# Neural-network predictions for real and hypothetical materials (not calculations)

Calculations on Cd1 Ge1 Li2 S4 (I-4, tetragonal) with ML-r2SCAN+rVV10 and r2SCAN yield a h⁺ polaron binding energy of 65 meV.
Calculations on Sr3U2PtO9 (P-3m1) with ML-r2SCAN+U yield a B/G of 3.30.
Calculations on Ag1 Ge2 S5 Sc1 (P2/c, monoclinic) with ML-r2SCAN+rVV10 yield a predicted minimum vertical gap between the valence and conduction bands of 1.38 eV.
With ML-r2SCAN+U, we obtain for Mo2 S6 W1(1 1 0) (P4_2/mnm, tetragonal) a predicted surface gap of 0.34 eV.
Calculations on Mn3IrH6 (Pnma) with ML-r2SCAN yield an electron mass parallel to the c-axis of 1.28 m0.
Calculations on Mn2Nb3O8 (P1) with ML-r2SCAN+U and HSE06 yield a max. shear d coefficient of 12.4 pC/N.
With ML-r2SCAN, we obtain for La2VIn3 (P4/mmm) a Debye-averaged speed of sound of 2.35 km s⁻¹.
Calculations on Mg3 O8 P2 (R-3m, rhombohedral) with ML-r2SCAN yield a phonon cut-off frequency ν_max of 1213 cm^-1.
With ML-r2SCAN+U, we obtain for Al4 Cu3 O12 Sr1 (Cmmm, orthorhombic) a reflectivity at 450 nm of 23.1 %.
With ML-r2SCAN and r2SCAN+rVV10, we obtain for AlZnGaS4 (P4mm) a frequency of the highest polar LO mode of 501 cm^-1.
With ML-r2SCAN, we obtain for Co2 Ge1 Sc5 (Pmmm, orthorhombic) a slope of ln(magnetic moment) vs. ln(volume) of 2.87.
Calculations on Li3Tl3Cu3B2Br6F18 (C2) with ML-r2SCAN+rVV10 yield a splitting between the top valence band and the next same-spin band of 0.074 eV.